| compound | symmetry | theory | predicted energy gap including spin-orbit interaction [eV] |
|---|---|---|---|
| CaAuZn | Pnma | ML-r2SCAN | 0.00 |
| monoclinic GaIn<sub>3</sub>Ir<sub>2</sub>Ca<sub>2</sub> | Cm | ML-r2SCAN | 0.00 |